Compound & Space group & Functional & C12 [GPa] \\
\hline
LiVO₃ & #5 & ML-r2SCAN+U & 26 \\
Sb2TeSe8 & I422 & ML-r2SCAN+rVV10 & 16 \\
SrCaMg₂Zn₂Cu₃Pt₃ & #2 & ML-r2SCAN meta-GGA & 60 \\
La₃Mg₂Cu & #123 & ML-r2SCAN meta-GGA & 31 \\
Sn₃GaAl₈ & #160 & ML-r2SCAN meta-GGA & 54 \\
La₂₁Fe₈Ga₁₂N₇ & #225 & ML-r2SCAN meta-GGA & 43 \\
Sr₂AgB₃ & #182 & ML-r2SCAN meta-GGA & 28 \\
K(H3VO4)(H2VO4) & P21/c & ML-r2SCAN meta-GGA & 17 \\
GaB₁₅As₈P₈ & #31 & ML-r2SCAN+rVV10 & 54 \\
Hf3Pt4Mg2Sn2 & I-42m & ML-r2SCAN meta-GGA & 108 \\
La₃Rh₂Al₉ & #71 & ML-r2SCAN meta-GGA & 55 \\
Ti₂ZrN₃ & #12 & ML-r2SCAN meta-GGA & 147 \\